Predictions of a model fitted to DFT

ML-DFT (r2SCAN) run on amorphous Al₂O₃ with a largely disordered MgSr overlayer, with 2 O/nm² at the interface (remark: a learned potential made the glass; this method failed a lab check) finished: effective work function = 3.10 eV
ML-DFT (r2SCAN) run on Sc₃RhGa₃ [Cmcm] finished: phonon-limited resistivity at 300 K = 73 μΩ cm